Predictions of a model fitted to DFT for real and hypothetical materials (not first-principles results):

ML-r²SCAN run on AlCo4FeIn3Mo3 (space group #111) finished: shear modulus of elasticity = 76 GPa
ML-HSE06 + SOC run on junction between ZnxCd1−xTe (x = 0.0625) and CdSe1−xTex (x = 0.625) on CdTe(110) (remark: this method failed a lab check) finished: ΔEv (Zn0.0625Cd0.9375Te relative to CdSe0.375Te0.625) = 0.13 eV
ML-PBE0 run on AgO6ScTi2 (space group #148) finished: ΔEf = -2.86 eV/atom
ML-r²SCAN run on SrLa2Se4 (space group Cmcm) finished: effective mass (holes) = 1.42 m0
ML-r2SCAN+rVV10 run on AsBa3Bi3In3S3 (space group #146) finished: bulk modulus B0 = 38.5 GPa
ML-r2SCAN+rVV10 run on Cr2RuS5 (space group #194) finished: predicted energy band gap = 0.00 eV
ML-r²SCAN run on AlB2Ti2 (space group #127) finished: resistivity ρ at 300 K = 18.2 micro-ohm cm
ML-r²SCAN run on BLa4S9Sc (space group #2) finished: high-frequency relative permittivity = 6.41
ML-r²SCAN run on Sc6P2S (space group P21/c) finished: ΔEf = -1.26 eV/atom
ML-r2SCAN+rVV10 run on Pd(111)/1L h-BN contact finished: rigid work of separation = 0.54 J/m2
ML-r²SCAN run on Sc8Ni2Ag (space group Imm2) finished: bulk modulus B0 = 76 GPa
ML-r2SCAN+rVV10 with HSE06 band edges run on orthorhombic FeSe2(010) grown on orthorhombic SrCO3(001) finished: ΔEv (FeSe2 relative to SrCO3) = 1.38 eV
ML-r²SCAN run on Ga6Mg4Pt7 (space group #229) finished: plasma frequency = 4.14 eV
ML-r²SCAN run on CoFeGe2 (space group #65) finished: predicted energy band gap = 0.00 eV
ML-r²SCAN run on AlCd2CuSe4 (space group #82), temperature: 300 finished: isotropic average of the lattice thermal conductivity tensor at 300 K without isotopic disorder (phonon Boltzmann equation, r2SCAN meta-GGA) = 4.0 W/m-K
ML-r2SCAN+U+rVV10 run on CoO5Sb2Zn (space group #15) finished: predicted energy band gap = 2.44 eV
ML-r2SCAN+rVV10 with HSE06 band edges run on orthorhombic NiSi(001)/orthorhombic BaCeO3(010) (remark: this method failed a lab check) finished: electron injection barrier = 0.92 eV
ML-r²SCAN run on CrCu2Mg2Pd16Ru (space group #87) finished: resistivity ρ at 300 K = 32.9 micro-ohm cm
ML-r²SCAN run on OSrTeZn (space group #160) finished: high-frequency relative permittivity = 5.40
ML-r2SCAN+rVV10 run on glassy BiSiON (22.8 at.% Bi, 18.7 at.% Si, 32.2 at.% O and 26.3 at.% N) (remark: a learned potential made the glass) finished: ρ = 6.24 g/cc
ML-r2SCAN+rVV10 run on glassy SiCaON (26.2 at.% Si, 13.5 at.% Ca, 49.5 at.% O and 10.9 at.% N) (remark: a learned potential made the glass) finished: formation energy = -2.77 eV/atom
ML-r2SCAN+rVV10 run on amorphous Si67Zr23B10 oxynitride with 40% N (remark: a learned potential made the glass) finished: ρ = 3.28 g/cc
ML-r²SCAN run on TaC on F-terminated diamond(001) finished: interfacial energy = -1.92 J/m2
ML-r2SCAN+U run on Ba4Mn4VO3(PO4)(P2O7)3 (space group P1) finished: predicted energy band gap = 1.22 eV